crystal  space group  system  method  remark  result
intermetallic ErLi2  I4/m, tetragonal  -  ML-r2SCAN  -  ħω_p 3.47 eV
CaSiN2  R-3m  Gd on Ca's site  ML-r²SCAN with HSE06 band edges  further charges may be stable; 4f levels left out  (0/1-) thermodynamic transition level above the valence band edge 3.57 eV
Rb4OI2  I4/mmm  -  ML-HSE06  -  predicted E_gap 1.95 eV
intermetallic Ca2Ag3Sn  Fmmm, orthorhombic  -  ML-r2SCAN  -  formation enthalpy -0.37 eV/atom
yttrium copper sulfide YCuS2  P2/m, monoclinic  -  ML-r²SCAN+rVV10  -  shear modulus G 38.1 GPa
amorphous 69Al2O3-15.5ZrO2-12.1HfO2-3.4La2O3 (mol%)  -  -  ML-r2SCAN  a learned potential made the glass  static dielectric constant ε0 11.3
interface of CdxMg1−xTe (x = 0.5) with CdSe1−xTex (x = 0.625), strained to CdTe (001)  -  -  ML-HSE06 with spin–orbit coupling  this method failed a lab check  valence band lineup (first layer measured from the second layer) -0.20 eV
cubic BaTe(100) with a tetragonal TiAl(110) overlayer  -  -  ML-r²SCAN+rVV10  this method failed a lab check  interface separation energy 0.87 J/m2
GeSbS2Se (021)  Cmc21, orthorhombic  -  ML-r²SCAN+rVV10  -  E_surf 0.26 J/m2
crystalline NbPbN2 gate electrode on a-Al2O3, interfacial oxygen 2 nm⁻²  -  -  ML-r2SCAN  a learned potential made the glass  unrelaxed work of adhesion 2.16 J/m2
BaAu2SnSeS3  P1, triclinic  -  ML-r²SCAN+rVV10  -  electron effective mass 0.40 mₑ
Ce3As4  P4/nmm  (110) surface  ML-r2SCAN  -  E_vac − EF 3.60 eV
Sr2GaGeN  P21/m  Fe on Sr's site  ML-r²SCAN with HSE06 band edges  further charges may be stable  (1+/0) thermodynamic transition level above the valence band edge 0.14 eV
lithium lutetium arsenide Li3LuAs2  P-3m1, trigonal  Li vacancy (V_Li), in the growth regime where the defect forms most readily  ML-r²SCAN with HSE06 band edges  further charges may be stable  formation energy ΔEf with the Fermi level at the center of the bandgap -0.18 eV
gadolinium lutetium aluminum oxide GdLuAl2O6  Pmn21, orthorhombic  Gd vacancy (V_Gd)  ML-r²SCAN with HSE06 band edges  further charges may be stable  (0/1-) thermodynamic transition level above the valence band edge 1.24 eV
strontium magnesium telluride SrMgTe2  I4/mcm, tetragonal  -  ML-r²SCAN+rVV10  -  effective mass of holes 0.60 mₑ
a-Si29Ge3Se60S8  -  -  ML-HSE06  a learned potential made the glass  predicted bandgap without tail states 2.91 eV
β-Ta2N(0001) with a CaF2-type NiSi2(111) overlayer  -  -  ML-r²SCAN+rVV10  this method failed a lab check  interface separation energy 4.16 J/m2
MgF2  P42/mnm  -  ML-r²SCAN+U  -  formation enthalpy -3.82 eV/atom
amorphous 84.4TeO2-10.4Al2O3-5.2Ta2O5 (mol%)  -  -  ML-r2SCAN  a learned potential made the glass  predicted band gap (tail states included) 2.54 eV
amorphous Al68B19Na11Sb2 oxide  -  -  ML-r2SCAN  a learned potential made the glass  static dielectric constant ε0 7.37
Fm-3m BaF2(110) on P63/mmc BaAgSb(0001)  -  -  ML-r²SCAN+rVV10  this method failed a lab check  interface separation energy 0.64 J/m2
interface of Si0.15625Ge0.78125Sn0.0625 with Si0.375Ge0.59375Sn0.03125, strained to Si0.8125Ge0.1875 (110)  -  -  ML-HSE06 with spin–orbit coupling  this method failed a lab check  valence band lineup (first layer measured from the second layer) 0.29 eV
Rb8SnSi6O18  R-3m, rhombohedral  -  ML-r2SCAN  -  static relative permittivity 7.5
Ag3NbI2F6  C2/m, monoclinic  -  ML-r2SCAN  -  electron effective mass 4.0 mₑ
Ca3Y2S3Se2  R-3m, rhombohedral  -  ML-r2SCAN  -  formation enthalpy -2.33 eV/atom
Cu  Fm-3m  dilute Ti solute  ML-r2SCAN  -  solution energy relative to the elemental solute 0.26 eV
interface of Hg0.0625Mg0.9375Se0.625Te0.375 with In0.375Ga0.625As0.3125Sb0.6875, strained to GaSb (001)  -  -  ML-HSE06 with spin–orbit coupling  this method failed a lab check  valence band lineup (first layer measured from the second layer) -1.50 eV
KLuO2  R-3m  (12-35) surface  ML-r²SCAN+rVV10  -  E_surf 0.94 J/m2
copper nickel oxide CuNiO2  C2/m, monoclinic  (100) face  ML-r²SCAN+U  -  ionization energy 5.32 eV
amorphous Zn39Ta34Ti27 oxide  -  -  ML-r²SCAN+rVV10  a learned potential made the glass  Young's modulus 98 GPa
amorphous Sc79Al16Ti5 oxynitride with 24% N  -  -  ML-HSE06  a learned potential made the glass  predicted band gap (tail states included) 3.72 eV